Surrogate-model predictions

Task: estimate the ML-r²SCAN+rVV10 result for ScSi(010)/Sb2TeSe2(0001) (remark: this method failed a lab check: work of separation).
Answer: W_sep 1.04 J/m^2

Task: estimate the ML-r²SCAN+rVV10 result for Pn-3m Cu2O(110) on P21/m ZrS3(001).
Answer: W_sep 0.87 J/m^2

Task: estimate the ML-r²SCAN+rVV10 result for P6/mmm YCu5(0001) on P42/mnm MoO2(101).
Answer: W_sep 2.62 J/m^2

Task: estimate the ML-r²SCAN+rVV10 result for NbRu(101)/FeSi(100) (remark: this method failed a lab check: work of separation).
Answer: W_sep 4.88 J/m^2

Task: estimate the ML-r²SCAN+rVV10 result for Fm-3m CeO2(111) on P43212 ZnP2(001).
Answer: W_sep 0.91 J/m^2

Q: What does ML-r²SCAN+rVV10 give for NiGe(011)/SrMg2Bi2(0001) (remark: this method failed a lab check: work of separation)?
A: The W_sep is 1.15 J/m^2.

Task: estimate the ML-r²SCAN+rVV10 result for Mg(0001)/Mn2Au(110).
Answer: W_sep 1.99 J/m^2

Task: estimate the ML-r²SCAN+rVV10 result for Y4C5(110)/Hf3Si2(100).
Answer: W_sep 3.34 J/m^2

Q: What does ML-r²SCAN+rVV10 give for Al(100)/KF(100) (remark: this method failed a lab check: work of separation)?
A: The W_sep is 0.35 J/m^2.

Task: estimate the ML-r²SCAN+rVV10 result for hexagonal C(0001)/RbCaF3(100) (remark: this method failed a lab check: work of separation).
Answer: W_sep 0.21 J/m^2

Task: estimate the ML-r²SCAN+rVV10 result for Pm-3m LaMg(100) on Pm-3m Pd3Sn(111).
Answer: W_sep 2.69 J/m^2

Q: What does ML-r²SCAN+rVV10 give for AlN(0001)A/rhombohedral MoS2(0001)?
A: The W_sep is 0.63 J/m^2.

Task: estimate the ML-r²SCAN+rVV10 result for Fm-3m LaH2(111) on Fm-3m PtIn2(111).
Answer: W_sep 1.33 J/m^2

Q: What does ML-r²SCAN+rVV10 give for TbTe(100)/Ca3BiN(100) (remark: this method failed a lab check: work of separation)?
A: The W_sep is 0.89 J/m^2.

Task: estimate the ML-r²SCAN+rVV10 result for LaGa2(0001)/Si(111) (remark: this method failed a lab check: work of separation).
Answer: W_sep 2.8 J/m^2

Q: What does ML-r²SCAN+rVV10 give for Bi2Ru2O7(110)/tetragonal GeO2(100) (remark: this method failed a lab check: work of separation)?
A: The W_sep is 1.24 J/m^2.

Task: estimate the ML-r²SCAN+rVV10 result for Cs2SnCl6(100)/cubic C(100).
Answer: W_sep 0.17 J/m^2

Q: What does ML-r²SCAN+rVV10 give for Hf2S(0001)/TiSb2(101)?
A: The W_sep is 3.06 J/m^2.

Q: What does ML-r²SCAN+rVV10 give for Ir3Ge7(100)/RbN3(112) (remark: this method failed a lab check: work of separation)?
A: The W_sep is 0.44 J/m^2.

Q: What does ML-r²SCAN+rVV10 give for La(001) on LaGaO3(100) (orthorhombic perovskite structure) (remark: this method failed a lab check: a work of adhesion's change between two substrates)?
A: The W_sep is 2.16 J/m^2.

Q: What does ML-r²SCAN+rVV10 give for P4/mmm Ba2Nb5O9(001) on Fm-3m CdO(100) (remark: this method failed a lab check: work of separation)?
A: The W_sep is 1.39 J/m^2.

Q: What does ML-r²SCAN+rVV10 give for BaAg2(011)/ZnSe(110) (remark: this method failed a lab check: work of separation)?
A: The W_sep is 0.88 J/m^2.

Task: estimate the ML-r²SCAN+rVV10 result for CuAu3(111)/CuAl2(110).
Answer: W_sep 2.71 J/m^2

Q: What does ML-r²SCAN+rVV10 give for P-31m Ta2N(10-10) on Pm-3m SrHg(110)?
A: The W_sep is 2.19 J/m^2.

Task: estimate the ML-r²SCAN+rVV10 result for Ti2AlN(10-10)/NaI(100) (remark: this method failed a lab check: work of separation).
Answer: W_sep 0.36 J/m^2

Q: What does ML-r²SCAN+rVV10 give for Fd-3m LaRh2(100) on P-43m Cu3TaSe4(100) (remark: this method failed a lab check: work of separation)?
A: The W_sep is 1.87 J/m^2.

Q: What does ML-r²SCAN+rVV10 give for Ca(110)/Ni3P(110)?
A: The W_sep is 2.31 J/m^2.

Q: What does ML-r²SCAN+rVV10 give for P4/mmm TiAl(001) on P63/m Si3N4(10-10) (remark: this method failed a lab check: work of separation)?
A: The W_sep is 4.01 J/m^2.

Task: estimate the ML-r²SCAN+rVV10 result for FeNi(101)/Si(111) (remark: this method failed a lab check: work of separation).
Answer: W_sep 3.26 J/m^2

Task: estimate the ML-r²SCAN+rVV10 result for Ta2C(0001)/PtCoO2(01-12).
Answer: W_sep 4.39 J/m^2

Task: estimate the ML-r²SCAN+rVV10 result for I4/mcm Ni2B(110) on Fm-3m Ni(111).
Answer: W_sep 4.15 J/m^2

Task: estimate the ML-r²SCAN+rVV10 result for HoRh(111)/BaSnO3(100) (remark: this method failed a lab check: work of separation).
Answer: W_sep 3.13 J/m^2